Machine-learning estimates, not calculations

Within ML-r2SCAN+rVV10, a kagome CoSn (0001)/TiSi2-type RuAl2 (001) junction (remark: this method failed a lab check: work of separation) is found to have a separation work of 4.13 J/m^2.